C7H7BrN2S (P-1), neutral C vacancy, C-rich by ML-r2SCAN+rVV10 → E<sub>form</sub> 0.33 eV
Sr4Be11SbAs3P6 (Pmm2) by ML-r2SCAN+rVV10 → effective mass (holes) 0.34 m₀
a-Hf–Ge–Sb–Te (13 at.% Hf, 26 at.% Ge, 7 at.% Sb and 54 at.% Te) by ML-r2SCAN with HSE06's shift (remark: a learned potential made the glass; this method failed a lab check) → estimated Tauc gap 0.77 eV
Sr<sub>2</sub>CoO<sub>5</sub> (#19), (001) facet by ML-r²SCAN → ionization potential 4.20 eV
Y<sub>2</sub>CrIr<sub>3</sub> (#166), (10-14) facet by ML-r²SCAN → surface energy per unit area 2.00 J m⁻²
Mg<sub>3</sub>Mo<sub>3</sub>Sb (#166) by ML-r²SCAN → shear modulus G 53 GPa
GaP (001) with a Ti<sub>3</sub>Pd<sub>5</sub> overlayer by ML-r²SCAN → specific interfacial energy 0.25 J m⁻²
Ca<sub>2</sub>RuSn(SO<sub>4</sub>)<sub>6</sub> (#146) by ML-r²SCAN → r2SCAN high-frequency relative permittivity 2.94
Al<sub>9</sub>CrSe<sub>12</sub>(ScSe<sub>3</sub>)<sub>2</sub> (#1) by ML-r2SCAN+U and HSE06 → electronic part of the relative permittivity (ε<sub>el</sub>) 5.64
SrNi6P2 (Pa-3) by ML-r²SCAN → estimated E<sub>g</sub> 0.00 eV
DySe (P-6m2) by ML-GGA-PBEsol → K<sub>0</sub> 86 GPa
MnCl<sub>3</sub>F<sub>4</sub> (#19) by ML-r2SCAN+rVV10 → estimated E<sub>g</sub> 0.21 eV
VCl<sub>2</sub> (#164), (0001) facet by ML-r2SCAN+rVV10 → ionization potential 5.51 eV
TlNb<sub>6</sub>Se<sub>8</sub> (#147) by ML-r2SCAN+rVV10 → K<sub>0</sub> 94 GPa
Zn<sub>2</sub>Ge<sub>3</sub>O<sub>8</sub> (#212) by ML-HSE → electronic part of the relative permittivity (ε<sub>el</sub>) 3.48
Zr<sub>2</sub>TiO<sub>6</sub> (#60), (210) facet by ML-r²SCAN → surface energy per unit area 1.24 J m⁻²